Machine-learning estimates, not calculations

According to ML-estimated r2SCAN+rVV10, tetragonal NbPd3(001)/cubic scandium arsenide (100) has a work of separation of 3 J/m². At the ML-estimated r2SCAN+rVV10 level, hexagonal zirconium diboride (0001)/orthorhombic strontium zirconate (001) (remark: this method failed a lab check: work of separation) shows a work of separation of 2.2 J/m². At the ML-estimated r2SCAN+rVV10 level, I4/mmm Sr4As2O(001) on I41/amd GdVO4(110) shows a work of separation of 0.8 J/m². According to ML-estimated r2SCAN+rVV10, tetragonal CoGa3(001)/orthorhombic FeAl3Si2(100) has a work of separation of 2.7 J/m². According to ML-estimated r2SCAN+rVV10, tetragonal zinc silicon arsenide (110)/tetragonal nickel fluoride (100) has a work of separation of 0.3 J/m². At the ML-estimated r2SCAN+rVV10 level, Fm-3m Pb(100) on Im-3m K(100) shows a work of separation of 0.7 J/m². According to ML-estimated r2SCAN+rVV10, fcc copper(111)/cubic Co2MnSi(110) has a work of separation of 3.5 J/m². According to ML-estimated r2SCAN+rVV10, rhenium diboride-type rhenium diboride (11−20) covered by copper(111) (remark: this method has passed no lab check, and failed one on pairs that react) has a work of separation of 3.9 J/m². At the ML-estimated r2SCAN+rVV10 level, F-43m GaP(111)B on F-43m GaAs(111)B shows a work of separation of 1.9 J/m². According to ML-estimated r2SCAN+rVV10, Fm-3m TbAs(100) on F-43m InAs(110) (remark: this method failed a lab check: work of separation) has a work of separation of 0.8 J/m². At the ML-estimated r2SCAN+rVV10 level, Pm-3m CsCl(100) on Pm-3m TlBr(100) shows a work of separation of 0.6 J/m². At the ML-estimated r2SCAN+rVV10 level, hexagonal Hf5Si3(0001)/cubic aluminum phosphide (111)A (remark: this method failed a lab check: work of separation) shows a work of separation of 2.9 J/m². According to ML-estimated r2SCAN+rVV10, hexagonal zinc(0001)/cubic ScPdSb(100) (remark: this method failed a lab check: work of separation) has a work of separation of 1.5 J/m². At the ML-estimated r2SCAN+rVV10 level, MnP-type palladium monosilicide (111) covered by calcium(001) (remark: this method has passed no lab check, and failed one on pairs that react) shows a work of separation of 2.2 J/m². According to ML-estimated r2SCAN+rVV10, Fm-3m YH2(111) on F-43m CuCl(110) (remark: this method failed a lab check: work of separation) has a work of separation of 1.3 J/m². At the ML-estimated r2SCAN+rVV10 level, Fm-3m Pb(100) on Cmcm LaRh(010) shows a work of separation of 1.6 J/m². According to ML-estimated r2SCAN+rVV10, NaCl-type protactinium nitride (100)/cubic SnF3(110) (remark: this method failed a lab check: work of separation) has a work of separation of 2.6 J/m². At the ML-estimated r2SCAN+rVV10 level, cubic scandium nitride (100)/cubic rubidium iodide (100) shows a work of separation of 0.3 J/m². According to ML-estimated r2SCAN+rVV10, MgCu2-type YPt2(110)/hexagonal titanium(0001) has a work of separation of 4.4 J/m². At the ML-estimated r2SCAN+rVV10 level, tetragonal titanium aluminide (001)/tetragonal dinickel boride (101) shows a work of separation of 5 J/m². According to ML-estimated r2SCAN+rVV10, La-terminated X1 oxyorthosilicate-type lanthanum oxyorthosilicate (010) covered by cobalt aluminide (110) (remark: this method failed a lab check: a work of adhesion's change between two substrates) has a work of separation of 1.2 J/m². At the ML-estimated r2SCAN+rVV10 level, tetragonal Nb3B2(100)/trigonal tantalum hemicarbide (10-10) shows a work of separation of 5.5 J/m². According to ML-estimated r2SCAN+rVV10, body-centered cubic sodium(110)/hexagonal LaCu2(10-10) has a work of separation of 1.3 J/m². According to ML-estimated r2SCAN+rVV10, boron nitride (110) (zinc blende type) covered by platinum(001) (remark: this method failed its lab check) has a work of separation of 1.8 J/m². At the ML-estimated r2SCAN+rVV10 level, hexagonal gallium nitride (10-10)/cubic antiperovskite K3OI(100) shows a work of separation of 1.7 J/m². According to ML-estimated r2SCAN+rVV10, FeB-type titanium monoboride (001)/tetragonal barium titanate (100) (remark: this method failed a lab check: work of separation) has a work of separation of 3 J/m². According to ML-estimated r2SCAN+rVV10, inverse perovskite Ti3AlN(110)/cubic trimolybdenum silicide (110) has a work of separation of 5.6 J/m². According to ML-estimated r2SCAN+rVV10, Fm-3m BaF2(110) on Fm-3m LiF(100) has a work of separation of 0.4 J/m². At the ML-estimated r2SCAN+rVV10 level, hexagonal rhenium(10-10)/orthorhombic ZrPtGe(001) shows a work of separation of 3.8 J/m². At the ML-estimated r2SCAN+rVV10 level, hexagonal vanadium aluminum carbide (0001)/tetragonal Nb5Ge3(101) shows a work of separation of 4.7 J/m². According to ML-estimated r2SCAN+rVV10, face-centered cubic aluminum(100)/hexagonal potassium arsenide (10-11) (remark: this method failed a lab check: work of separation) has a work of separation of 0.5 J/m². According to ML-estimated r2SCAN+rVV10, α-Ti2Se(010)/half-Heusler niobium iron antimonide (110) (remark: this method failed a lab check: work of separation) has a work of separation of 2.6 J/m².